Estimates, from a fitted model

For each compound: ML-estimated Debye characteristic temperature [K]; ML-estimated bulk modulus [GPa]
RbZrSN: 340, 77
As4Bi2Ni2Sr: 210, 68
V1.88Ni0.85Sb0.12Se4: 270, 79
Ba3H12Pd2: 250, 30
AsBi0.02P1.98: 280, 30
PrRu4Sn12: 250, 100
Sc2S1.8O1.2: 470, 120
Pd0.97Rh0.03: 280, 190
Rh1.03Ru0.05Ge: 330, 170
AgCu4Gd: 270, 110
Al3Si6.85Ga0.15: 510, 80
La7Cu0.12Rh2.88: 160, 42
monoclinic BaSb2W2 (No. 11): 200, 63
orthorhombic FeIn3Ni (No. 65): 270, 100
BaTe2Ho2 (P21/m): 170, 44
LuPdSc4: 250, 68